Sr3GeO (space group Pnma), Ga on Ge's site; ML-r2SCAN+rVV10 with HSE06 band edges (remark: further charges may be stable); (-1/0) acceptor level above the valence band: 0.24 eV
Cu2HfSe2S (space group C2); ML-r2SCAN+rVV10; shear modulus: 24.3 GPa
CaGaH5(111) surface (space group Pbcm); ML-r²SCAN; ionization potential: 5.93 eV
TiCu2Al–β-Ga2O3(010) interface; ML-r2SCAN with HSE06 band edges (remark: this method failed a lab check); n-type Schottky barrier: 0.18 eV
AlAs0.4375Sb0.5625/GaAs0.5Sb0.5 on GaAs(001); ML-HSE06 + SOC (remark: this method failed a lab check); valence-band edge of AlAs0.4375Sb0.5625 above that of GaAs0.5Sb0.5: -0.38 eV
R-3m KPrS2(10-14) on Pm-3m SrTiO3(110); ML-r2SCAN+rVV10 with HSE06 band edges (remark: 4f levels left out); valence-band edge of KPrS2 above that of SrTiO3: 1.79 eV
LaRhIr (space group P-62m); ML-r²SCAN; electrical resistivity at 300 K: 45.6 uOhm cm
Li3Y2ScS6 (space group C2/m); ML-r²SCAN; high-frequency dielectric constant ε∞ (r2SCAN): 5.54
germanium–Zn0.1875Cd0.8125S0.75Se0.25 heterointerface, coherently strained to (110)-oriented AlP; ML-HSE06 + SOC (remark: this method failed a lab check); valence-band edge of Ge above that of Zn0.1875Cd0.8125S0.75Se0.25: 1.78 eV
TiMnCo8 (space group R-3m); ML-r²SCAN (remark: without LO-TO splitting); highest phonon wavenumber at q = 0 (without LO–TO splitting): 325 1/cm
CsSc3S5(13-2) surface (space group C2/m); ML-r²SCAN; γ_surf: 0.45 J/m^2
Ni5Co24 (space group I-43m); ML-r2SCAN, quasi-harmonic to first order; direction-averaged linear expansion coefficient αL(300 K) computed with the r2SCAN functional: 12.1 ppm/K
Si0.67Al0.24Sc0.09OxNy glass (N/(N+O) = 0.12); an ML model of a learned potential; dens.: 2.55 g cm⁻³
Cd2Si7HgGeAs2 (space group P-3m1); ML-r2SCAN+rVV10; shear modulus: 30.7 GPa
Rb2SrSb4O12 (space group R-3); ML-r2SCAN+rVV10; hole effective mass: 7.2 m_0
Al0.3125Ga0.6875As/Al0.5625Ga0.4375As on In0.4375Ga0.5625P(001); ML-HSE06 + SOC (remark: this method failed a lab check); valence-band edge of Al0.3125Ga0.6875As above that of Al0.5625Ga0.4375As: 0.15 eV